Machine-learning estimates, not calculations

tetragonal zinc diphosphide (001) on a tetragonal barium tungstate (001) substrate by ML-predicted r2SCAN+rVV10 → work of separation 0.51 J/m²
tungsten (100) [Im-3m] on a cubic dirhodium phosphide (100) substrate by ML-predicted r2SCAN+rVV10 → work of separation 5.73 J/m²
P6222 NbSi2(0001) on Pm-3m ScAl3(111) by ML-predicted r2SCAN+rVV10 → work of separation 3.25 J/m²
cubic Ta3Al2C (110) on a cubic Ni3Ge (110) substrate by ML-predicted r2SCAN+rVV10 → work of separation 5.38 J/m²
rhombohedral Ge4As2Te7 (0001) on a cubic RuGe (100) substrate by ML-predicted r2SCAN+rVV10 → work of separation 1.17 J/m²
cubic NdPt2 (110) on an orthorhombic SrSn (111) substrate by ML-predicted r2SCAN+rVV10 → work of separation 2.05 J/m²
P-3m1 TiTe2(0001) on P63/mmc Zr2InN(10-10) by ML-predicted r2SCAN+rVV10 → work of separation 1.05 J/m²
cubic niobium iron antimonide (110) on a tetragonal hafnium oxide (100) substrate by ML-predicted r2SCAN+rVV10 → work of separation 1.56 J/m²
hexagonal Mo2GaC (0001) on a rhombohedral RbDyO2 (0001) substrate by ML-predicted r2SCAN+rVV10 (remark: this method failed a lab check: work of separation) → work of separation 0.42 J/m²
orthorhombic Cr3C (001) on a monoclinic bismuth vanadate (110) substrate by ML-predicted r2SCAN+rVV10 (remark: this method failed a lab check: work of separation) → work of separation 2.06 J/m²
rhombohedral CaSnF6 (01-12) on a cubic calcium fluoride (110) substrate by ML-predicted r2SCAN+rVV10 → work of separation 0.61 J/m²
Im-3m Ra(110) on C2/m AlNbO4(001) by ML-predicted r2SCAN+rVV10 (remark: this method failed a lab check: work of separation) → work of separation 0.79 J/m²
P-3m1 MgO2H2(0001) on C2/m Y2Si2O7(010) by ML-predicted r2SCAN+rVV10 → work of separation 1.29 J/m²
cubic niobium nitride (100) on an orthorhombic Cu3Sn (001) substrate by ML-predicted r2SCAN+rVV10 → work of separation 1.47 J/m²
hexagonal hafnium diboride (11-20) on a cubic aluminum (111) substrate by ML-predicted r2SCAN+rVV10 → work of separation 3.14 J/m²
tetragonal dihafnium silicide (211) on a monoclinic molybdenum ditelluride (001) substrate by ML-predicted r2SCAN+rVV10 → work of separation 1.28 J/m²